amorphous Rh53Ge47 oxide
functional: an ML model of a learned potential
density: 3.9 g/cc

melt-quenched amorphous Sb<sub>20</sub>Si<sub>21</sub>Se<sub>59</sub>
functional: an ML model of a learned potential
density: 4.0 g/cc

melt-quenched amorphous Ta<sub>0.45</sub>Si<sub>0.45</sub>Y<sub>0.1</sub>O<sub>1.835</sub>N<sub>0.227</sub>
functional: an ML model of a learned potential
density: 5.0 g/cc

melt-quenched amorphous Sb<sub>15</sub>Ge<sub>20</sub>S<sub>65</sub>
functional: an ML model of a learned potential
density: 3.0 g/cc

amorphous Al47Mg39As14 oxide
functional: an ML model of a learned potential
density: 3.1 g/cc

melt-quenched amorphous 67.7SrO-29.7SiO<sub>2</sub>-2.6La<sub>2</sub>O<sub>3</sub> (mol%)
functional: an ML model of a learned potential
density: 4.1 g/cc

amorphous Si51Y40La9 oxynitride with 40% N
functional: an ML model of a learned potential
density: 4.3 g/cc

melt-quenched amorphous Si<sub>12</sub>Sb<sub>14</sub>S<sub>74</sub>
functional: an ML model of a learned potential
density: 2.6 g/cc

amorphous Si87Sc13 oxynitride with 14% N
functional: an ML model of a learned potential
density: 2.5 g/cc

amorphous La49Si31Mg20 oxide
functional: an ML model of a learned potential
density: 4.8 g/cc

melt-quenched amorphous Si<sub>0.55</sub>La<sub>0.36</sub>Sr<sub>0.06</sub>Y<sub>0.03</sub>O<sub>1.38</sub>N<sub>0.243</sub>
functional: an ML model of a learned potential
density: 4.3 g/cc

amorphous Si56Mg24Ti20 oxynitride with 27% N
functional: an ML model of a learned potential
density: 2.9 g/cc